compound & symmetry & functional & reflectivity at 550 nm [%] \\
\hline
BaCu₄Al₈ & I4/mmm & ML-r²SCAN & 67.2 \\
HfCu₆Pd₇W & P1 & ML-r²SCAN & 59.8 \\
PrPdP & P6₃/mmc & ML-r²SCAN & 45.1 \\
BaLi6Zn2SnPt3 & P-4m2 & ML-r²SCAN & 59.2 \\
Ta₆Ru₅Pt & Immm & ML-r²SCAN & 54.7 \\
Sr₂PdGa₂ & C2/m & ML-r²SCAN & 58.8 \\
Nb₃Rh₄In & Pmma & ML-r²SCAN & 58.0 \\
FeCuGa₂ & P4/mmm & ML-r²SCAN & 54.2 \\